Surrogate-model predictions

ML-r²SCAN+rVV10 predicts that P(010) [Cmce]/HgCdTe2(112) [P-4m2] [zincblende (110)] has a work of separation of 0.23 J/m².
ML-r²SCAN+rVV10 gives LuS(100) [Fm-3m]/YSi(001) [Cmcm] a work of separation of 1.15 J/m².
ML-r²SCAN+rVV10 gives Pt3Si(10-1) [C2/m]/Nb4AlC3(0001) [P6_3/mmc] a work of separation of 4.48 J/m².
ML-r²SCAN+rVV10 predicts that FePd(101) [P4/mmm]/Ga2Te5(100) [I4/m] (remark: this method failed a lab check: work of separation) has a work of separation of 1.45 J/m².
ML-r²SCAN+rVV10 gives Fm-3m GdSb(100) on Pnma SrRuO3(010) a work of separation of 3.45 J/m².
ML-r²SCAN+rVV10 gives ZrSi2(001) [Cmcm]/NbAu2(10-10) [P6/mmm] a work of separation of 3.65 J/m².
ML-r²SCAN+rVV10 gives Cmcm Fe3Al2Si4(010) on P4/mmm MnPt(101) a work of separation of 3.14 J/m².
ML-r²SCAN+rVV10 gives Mo3Al2C(110) [P4_132]/KI(110) [Fm-3m] (remark: this method failed a lab check: work of separation) a work of separation of 0.73 J/m².
ML-r²SCAN+rVV10 gives Pd2Si(10-10) [P-62m]/Os(0001) [P6_3/mmc] a work of separation of 4.05 J/m².
ML-r²SCAN+rVV10 predicts that Zr3Al3C5(0001) [P6_3/mmc]/CaI2(0001) [P-3m1] (remark: this method failed a lab check: work of separation) has a work of separation of 0.29 J/m².
ML-r²SCAN+rVV10 gives Al(110) [Fm-3m]/CsHgF3(110) [Pm-3m] (remark: this method failed a lab check: work of separation) a work of separation of 2.35 J/m².
ML-r²SCAN+rVV10 predicts that Al(110) [Fm-3m]/ZrO2(110) [Fm-3m] (remark: this method failed a lab check: work of separation) has a work of separation of 1.41 J/m².
ML-r²SCAN+rVV10 gives ThIr5(10-10) [P6/mmm]/SrMnO3(110) [Pm-3m] (remark: this method failed a lab check: work of separation) a work of separation of 2.8 J/m².
ML-r²SCAN+rVV10 predicts that TbMg(111) [Pm-3m]/Co(111) [Fm-3m] has a work of separation of 2.98 J/m².
ML-r²SCAN+rVV10 predicts that Fm-3m Pd(110) on Pm-3n V3Si(110) has a work of separation of 5.92 J/m².
ML-r²SCAN+rVV10 predicts that WC(10-10) [P-6m2]/W2B(211) [I4/mcm] has a work of separation of 5.36 J/m².
ML-r²SCAN+rVV10 gives LaCd(100) [Pm-3m]/NaBr(100) [Fm-3m] (remark: this method failed a lab check: work of separation) a work of separation of 0.38 J/m².
ML-r²SCAN+rVV10 gives Tb(0001) [P6_3/mmc]/Y6WO12(01-12) [R-3] (remark: this method failed a lab check: work of separation) a work of separation of 2.26 J/m².
ML-r²SCAN+rVV10 predicts that ScAlO3(110) [Pnma]/La2Si2O7(100) [P2_1/c] has a work of separation of 1.65 J/m².
ML-r²SCAN+rVV10 gives VTc(110) [Pm-3m]/GeO2(100) [P4_2/mnm] (remark: this method failed a lab check: work of separation) a work of separation of 3.7 J/m².
ML-r²SCAN+rVV10 predicts that TmAu(100) [Pm-3m]/HfW2(100) [Fd-3m] has a work of separation of 3.92 J/m².
ML-r²SCAN+rVV10 predicts that Pnnm CrB4(001) on Pm-3m HfIr3(111) has a work of separation of 5.2 J/m².
ML-r²SCAN+rVV10 predicts that W(110) [Im-3m]/MnPt(001) [P4/mmm] has a work of separation of 4.7 J/m².
ML-r²SCAN+rVV10 gives NdCd(111) [Pm-3m]/RbF(100) [Fm-3m] (remark: this method failed a lab check: work of separation) a work of separation of 0.56 J/m².
ML-r²SCAN+rVV10 gives Ag3Sn(001) [Pmmn]/Hf5Te4(110) [I4/m] a work of separation of 1.1 J/m².
ML-r²SCAN+rVV10 predicts that Ru5Si3(110) [Pbam]/ThRh3(110) [Pm-3m] has a work of separation of 4.93 J/m².
ML-r²SCAN+rVV10 predicts that W5Si3(101) [I4/mcm]/CsBr(110) [Pm-3m] (remark: this method failed a lab check: work of separation) has a work of separation of 0.6 J/m².
ML-r²SCAN+rVV10 gives SrF2(111) [Fm-3m]/GaSb(110) [F-43m] a work of separation of 0.26 J/m².
ML-r²SCAN+rVV10 gives MnO2(110) [P4_2/mnm]/ZnAl2Te4(100) [I-4] a work of separation of 0.79 J/m².
ML-r²SCAN+rVV10 predicts that Ni3Ge(100) [Pm-3m]/Pd7Se2(001) [P2_1/c] has a work of separation of 3.69 J/m².
ML-r²SCAN+rVV10 gives SmRh(111) [Pm-3m]/RbTbSe2(0001) [R-3m] (remark: this method failed a lab check: work of separation) a work of separation of 0.56 J/m².
ML-r²SCAN+rVV10 gives TaS3(10-2) [P2_1/m]/MgAg(100) [Pm-3m] a work of separation of 1.62 J/m².